All results below come from a machine-learned surrogate that estimates what the named method would give; none is a calculation or measurement. Some random noise has been added.

We report the ML-HSE06 pair binding energy (neutral pair from neutral constituents, > 0 is attractive) for a pair made of an indium atom occupying a germanium lattice site and an interstitial vanadium atom in zinc-blende SiGe (ordered alloy) as 1.74 eV.
In the case of Ni at an interstitial site paired with a substitutional P atom in Si (silicon), the association energy (neutral defects, positive = bound) from ML-HSE06 is about 0.61 eV.
At the ML-HSE06 level, the binding energy (positive if they attract) (between neutral defects) for Ni on Ge's site next to interstitial Pd in diamond-cubic Ge (Fd-3m) is about 1.1 eV.
In the case of the Se_Si-Au_i associate in elemental silicon (Si), the binding energy (positive if they attract) (between neutral defects) from ML-HSE06 is 1.0 eV.
When Sb replacing Si complexed with Mn replacing Ge (SbSi–MnGe) in zinc-blende SiGe (F4̄3m, cubic, ordered mixed crystal) is treated with ML-HSE06, the E_bind (neutral defects, positive if bound) is 1.57 eV.
The ML-HSE06 binding energy (positive if they attract) (between neutral defects) for the P–Ni complex (P_Si–Niᵢ) in zinc-blende GeSi (ordered arrangement of the alloy atoms) is about 0.6 eV.
ML-HSE06 | Sc substituting for Ge neighboring Be substituting for Ge in zinc blende SiGe (an ordered alloy) | association energy (neutral defects, > 0 is attractive) | about 0.46 eV
In the case of an iron–gold defect pair (Fe_{Ge}–Au_{i}) in zinc-blende Si0.5Ge0.5 (an ordered alloy), the complex binding energy (positive means attraction) for neutral pair from neutral constituents from ML-HSE06 is 1.03 eV.
If ML-HSE06 is used for the complex formed when Nb at an interstitial site joins a dopant-vacancy complex of composition Te2V in Si, the resulting attachment energy (one extra neutral interstitial joining a neutral cluster, positive if bound) is 2.25 eV.
The ML-HSE06 prediction for the pairing energy (neutral defects, positive = bound) of Y at the Si position paired with H at an interstitial site in zinc-blende SiGe (ordered alloy phase) is 2.32 eV.
The ML-HSE06 prediction for the binding energy (energy released on pairing) for neutral defects of a Hf–Nb defect pair (Hf_Ge–Nb_Ge) in zinc-blende SiGe (#216, chemically ordered alloy) is about 0.7 eV.
